We used a machine-learned model to estimate what the named method would give for every value below; these are not calculations or measurements. Some random noise has been added.

Result for nitrogen substituting for Si at an interface site in the ErZn12/SiGe(110) stack (remark: an idealized interface), ML-estimated r²SCAN level, segregation energy (dopant energy at the best interface site minus that inside the semiconductor): about -2.0 eV.
The ML-estimated r²SCAN minimum segregation energy (interface minus semiconductor interior, at the most favourable site) for the Zr_i defect located at the germanium(111)/pentaniobium trisilicide boundary (remark: an idealized interface) is about -2.75 eV.
For the pair binding energy (energy released on pairing) for neutral pair from neutral constituents for a Be_Ge-Na_i pair in diamond-cubic Ge, the ML-estimated HSE06 value is about 1.5 eV.
According to ML-estimated r²SCAN, the dopant segregation energy (positive if the dopant prefers the semiconductor interior to every interface site) for Ru2Si (Co2Si type) on SiGe(110) with a single arsenic atom replacing Si at the interface (remark: an idealized interface) equals -0.89 eV.
ML-estimated r2SCAN+rVV10 puts the relaxed work of adhesion for platinum(001) on magnesium oxide (110) with carbon impurities at 2.0e14 cm⁻² trapped beneath the film (remark: this method failed a lab check: a work of adhesion's change between two substrates) at 2.2 J/m2.
We consider sodium(110) bonded to N-terminated ε-TaN-structured tantalum nitride (11-21) with hydrogen at a dose of 1.2e15 cm^-2 in between (remark: not checked against measurements), for which the ML-estimated r²SCAN relaxed work of separation (cost per unit area of detaching the film, with the impurity on the more favourable face) is about 0.9 J/m2.
Note on diamond-cubic Ge (Fd3̄m, cubic) containing one hafnium atom in an interstitial position attached to the vacancy-centred Mg4V cluster: trap binding energy (last interstitial only, all species neutral, positive if trapped) with ML-estimated HSE06 is 1.7 eV.
The ML-estimated HSE06 prediction for the pairing energy for neutral defects (> 0 is attractive) of a complex of a Ta interstitial defect and Cu on a lattice site in diamond cubic Si is 2.4 eV.
The ML-estimated r2SCAN+rVV10 result for the relaxed film-substrate work of separation of indium(101) deposited over 6.3e14 zirconium atoms per square centimetre on TiSi-terminated pentatitanium trisilicide (0001) (remark: this method has passed no lab check, and failed one on pairs that react) is about 2.84 J/m2.
[ML-estimated r²SCAN] The best-site segregation energy for a single gallium atom replacing Si located at the silicon(110)/YIn3 boundary (remark: an idealized interface) is -0.9 eV.
Applied to an interstitial cobalt atom at an interface site in the hafnium digermanide/silicon(110) stack (remark: an idealized interface), ML-estimated r²SCAN gives the segregation energy (dopant energy at the best interface site minus that inside the semiconductor) as -2.1 eV.
Estimated total binding energy (fully separated minus clustered, neutral charge states throughout) for a monovacancy with two P and two C substituted in its first shell in diamond-cubic germanium (Fd3̄m, No. 227) (ML-estimated HSE06): 2.98 eV.
With ML-estimated HSE06, the pairing energy (neutral pair from neutral constituents, isolated defects minus complex) for a Hf interstitial adjacent to a Hf interstitial (Hf_i–Hf_i) in diamond cubic Si is about 1.7 eV.
The predicted relaxed work of separation (cost per unit area of detaching the film, with the impurity on the more favourable face) for a film of platinum(001) on Hf-terminated strontium hafnate (010) with 10.5 atoms/nm² of chlorine at the interface (remark: this method failed a lab check: a work of adhesion's change between two substrates), using ML-estimated r2SCAN+rVV10, is 0.86 J/m2.
